Machine-learning estimates, not calculations

At the surrogate HSE06 level, the Be-Ni pair ($\mathrm{Be_{B}}$–$\mathrm{Ni_{i}}$) in hexagonal boron nitride (remark: shallow levels aren't counted) shows an acceptor level (0/−1) above E$_{v}$ of 3.73 eV. According to ML-predicted HSE06, Y on Cd's site next to a vacancy of Te in zinc-blende CdTe in F-43m (remark: shallow levels aren't counted) has a transition level (+3/+1) above E$_{v}$ of 0.68 eV. According to ML-predicted HSE06, the B-Mg pair ($\mathrm{B_{Mo}}$–$\mathrm{Mg_{Mo}}$) in 2H-moly disulfide in No. 194 (remark: shallow levels aren't counted) has a triple acceptor level (−2/−3) above E$_{v}$ of 1.12 eV. According to ML-predicted HSE06, the As-Cu pair ($\mathrm{As_{O}}$–$\mathrm{Cu_{i}}$) in α-quartz silicon(IV) oxide in No. 154 (remark: shallow levels aren't counted) has a triple donor level (+3/+2) above E$_{v}$ of 0.67 eV.